Estimated by a model fitted to DFT

ML-predicted HSE06 run on zircon, ZrSiO4, substitutional Be on the Si site adjacent to a single Na interstitial (remark: shallow levels aren't counted) finished: +1/0 transition level relative to the CBM (downward) = 5.46 eV
surrogate HSE06 run on alpha-Al2O3 (R-3c), Be substituting for Al next to substitutional Sn on the Al site (remark: shallow levels aren't counted) finished: 0/-2 transition level relative to the CBM (downward) = 1.85 eV
ML-predicted HSE06 run on hexagonal La2O3, Ge_La substitutional defect in the first coordination shell of Na substituting for La (remark: shallow levels aren't counted) finished: E_C − ε(-3/-5) = 0.55 eV
estimated HSE06 run on monoclinic ZrO2, nearest-neighbor pair of a vacant Zr site and a vacancy on the Zr site (remark: shallow levels aren't counted) finished: transition level below conduction band (-1/-2) = 3.42 eV
ML-estimated HSE06 run on HfSiO4 (I41/amd), Se_O-N_i complex (remark: shallow levels aren't counted) finished: 0/-1 transition level relative to the CBM (downward) = 3.87 eV
estimated HSE06 run on 4H-SiC, complex of P in place of one C atom and Pt at a C site (remark: shallow levels aren't counted) finished: transition level below conduction band (+2/+1) = 2.01 eV
surrogate HSE06 run on zinc-blende InP, Nb on the In sublattice paired with the Cu-on-In substitution at nearest-neighbour distance (remark: shallow levels aren't counted) finished: transition level below conduction band (+1/0) = 1.32 eV
ML-predicted HSE06 run on rhombohedral LaAlO3, vacant lanthanum site beside tungsten at an aluminum site (remark: shallow levels aren't counted) finished: ε(+1/0) measured down from the conduction band edge = 5.01 eV
surrogate HSE06 run on cubic diamond (C), Sn_C-Zn_C pair (remark: shallow levels aren't counted) finished: depth of the +1/0 level below the CBM = 4.76 eV
surrogate HSE06 run on monoclinic HfO2 (P21/c), Ba on Hf's site next to interstitial Na (remark: shallow levels aren't counted) finished: energy of the +1/-1 transition below the conduction band bottom = 4.3 eV
ML-predicted HSE06 run on alpha-quartz SiO2 (P3221), vacancy of Si next to interstitial Be (remark: shallow levels aren't counted) finished: 0/-1 thermodynamic level below the CBM = 3.16 eV
ML-estimated HSE06 run on zinc-blende SiGe (F-43m), nearest-neighbor pair of Sn in place of one Si atom and P in place of one Ge atom, an ordered alloy (remark: shallow levels aren't counted) finished: +1/0 thermodynamic level below the CBM = 0.1 eV